Rough figures, taken from calculations and perturbed at random

- α-Al2O3 in R-3c, Ti on Al's site next to Zr on Al's site: approximate HSE06 transition level above valence band (+2/+1) 3.74 eV
- InGaZnO4 in P2/m, Mg_Zn-V_Ga pair, an ordered alloy: approximate HSE06 (remark: the host may rearrange around Mg_Zn–v_Ga(0); the host may rearrange around v_Ga(0); v_Ga can rearrange into a lower defect) neutral binding energy 0.29 eV
- zinc-blende InP in F-43m, N_P-Zn_In pair: approximate HSE06 binding energy (attraction positive) for N_P(0) + Zn_In(-1) → N_P–Zn_In(-1) -0.17 eV
- wurtzite AlN, Zn substituting for Al in the first coordination shell of Hf occupying one Al site: approximate HSE06 binding energy (positive if they attract) (Hf_Al(+1) + Zn_Al(0) → Hf_Al–Zn_Al(+1)) -0.15 eV